Surrogate-model predictions

With ML-estimated r²SCAN+rVV10, we obtain for La2Sn2O7(100) on top of CaGeN2(001) a separation work of 2.5 J/m².
With ML-estimated r²SCAN+rVV10, we obtain for B2O3(01−11) (trigonal boria type) covered by Cr(110) (remark: this method failed a lab check: a work of adhesion's change between two substrates) an ideal work of separation (W_sep) of 1.1 J/m².
With ML-estimated r²SCAN+rVV10, we obtain for LaGa2(10-12) on top of KErTe2(10-11) (remark: this method failed a lab check: work of separation) a separation work of 1 J/m².
With ML-estimated r²SCAN+rVV10, we obtain for I4/mcm Zr2Ni(110) on Fm-3m SrF2(111) (remark: this method failed a lab check: work of separation) a separation work of 0.9 J/m².
Calculations on LaCuO3(11-20) on top of ZrB12(100) with ML-estimated r²SCAN+rVV10 yield a separation work of 3.8 J/m².
With ML-estimated r²SCAN+rVV10, we obtain for B13C2(0001) on top of SmRh(111) a separation work of 3.7 J/m².
Calculations on NiSi(011) on top of NbAs(101) with ML-estimated r²SCAN+rVV10 yield a separation work of 2.5 J/m².
With ML-estimated r²SCAN+rVV10, we obtain for Zr5Si3(10-10) on top of Fe(100) a separation work of 3.6 J/m².
Calculations on Im-3m Na(110) on Cmcm BaPd(010) with ML-estimated r²SCAN+rVV10 yield a separation work of 0.5 J/m².
With ML-estimated r²SCAN+rVV10, we obtain for Cu2GeTe3(010) on top of BaSnO3(100) (remark: this method failed a lab check: work of separation) a separation work of 0.6 J/m².
With ML-estimated r²SCAN+rVV10, we obtain for TbZn(110) on top of BAs(110) (remark: this method failed a lab check: work of separation) a separation work of 2.4 J/m².
Calculations on SrMg(110) on top of La2Hf2O7(110) with ML-estimated r²SCAN+rVV10 (remark: this method failed a lab check: work of separation) yield a separation work of 0.7 J/m².
With ML-estimated r²SCAN+rVV10, we obtain for Mo3B2(201) on top of PaIr3(100) a separation work of 4.9 J/m².
With ML-estimated r²SCAN+rVV10, we obtain for OsP2(001) on top of CsS(010) a separation work of 1 J/m².
Calculations on Ag2SO4(011) on top of LaRhO3(001) with ML-estimated r²SCAN+rVV10 yield a separation work of 1.4 J/m².
Calculations on Nb3Sn(100) on top of Ni3Sn4(100) with ML-estimated r²SCAN+rVV10 yield a separation work of 3.6 J/m².
With ML-estimated r²SCAN+rVV10, we obtain for MgAg(100) on top of Ti5Te4(110) a separation work of 0.9 J/m².
Calculations on RbDyS2(10-11) on top of tetragonal BaTiO3(100) with ML-estimated r²SCAN+rVV10 yield a separation work of 0.9 J/m².
Calculations on Pnma SrZrO3(010) on Immm Li2PdO2(001) with ML-estimated r²SCAN+rVV10 yield a separation work of 1.6 J/m².
Calculations on Ti2Se(110) on top of Tm(0001) with ML-estimated r²SCAN+rVV10 yield a separation work of 2.8 J/m².
With ML-estimated r²SCAN+rVV10, we obtain for C2/m Nb2Se(001) on I4/m Ta4N5(100) a separation work of 1.7 J/m².
Calculations on TiSi(210) on top of NbP(103) with ML-estimated r²SCAN+rVV10 yield a separation work of 2.5 J/m².
With ML-estimated r²SCAN+rVV10, we obtain for I4/mcm Pt3Ge(101) on Pnma Co2Si(001) a separation work of 3.6 J/m².
Calculations on P21/m ZrSe3(001) on Pm-3m Ca3SnO(110) with ML-estimated r²SCAN+rVV10 yield a separation work of 1.2 J/m².
With ML-estimated r²SCAN+rVV10, we obtain for Ag3Sn(100) on top of α-W(111) a separation work of 3 J/m².
Calculations on Ta2Ni(110) on top of YTaO4(010) with ML-estimated r²SCAN+rVV10 (remark: this method failed a lab check: work of separation) yield a separation work of 2.2 J/m².
With ML-estimated r²SCAN+rVV10, we obtain for ZnTiO3(10-14) on top of YAlO3(100) a separation work of 2.3 J/m².
With ML-estimated r²SCAN+rVV10, we obtain for Sr4As2O(001) on top of CdTe(110) a separation work of 0.5 J/m².
With ML-estimated r²SCAN+rVV10, we obtain for TaN(110) (rock salt structure) covered by Rh(111) (remark: this method has passed no lab check, and failed one on pairs that react) an ideal work of separation (W_sep) of 4.5 J/m².
Calculations on HfN(100) on top of Nb3Te(100) with ML-estimated r²SCAN+rVV10 yield a separation work of 2.8 J/m².
Calculations on AgMg(110) on BaWO4(001) (scheelite structure) with ML-estimated r²SCAN+rVV10 (remark: this method failed a lab check: a work of adhesion's change between two substrates) yield an ideal work of separation (W_sep) of 0.7 J/m².
With ML-estimated r²SCAN+rVV10, we obtain for ZrGe2(010) on top of ZrW2(110) a separation work of 4.1 J/m².